Estimates, from a fitted model

Columns: ML-estimated lattice parameter a [nm]; ML-estimated highest phonon frequency [THz]; ML-estimated ΔH_f [eV/atom]; ML-estimated atomic volume [Å³]; ML-estimated heat conductivity [W/(m K)]
Co₈Br₃Se₁₀ (I4/mmm): 0.700, 9.06, -0.41, 19.77, 2.3
Dy1.7HfPd3.3 (F-43m): 0.812, 5.58, -0.89, 19.29, 13
Cu₁.₈₄Bi₀.₁₆O (Pn3̄m): 0.6020, 18.2, -0.59, 13.53, 2.4
Rb₂ZrI₆ (Fm3̄m): 1.137, 5.70, -1.41, 42.6, 0.50
Ba₀.₄₄Eu₀.₅₆TiO₃ (Pm3̄m): 0.3900, 18.7, -3.44, 12.35, 2.9
SrCaAsF (P4/nmm): 0.4391, 8.53, -2.43, 23.3, 2.2
Nb2.8Ge1.2 (Pm-3n): 0.671, 8.17, -0.40, 16.98, 14
La(InOs)₂ (I4/mmm): 0.5518, 7.21, -0.16, 21.3, 12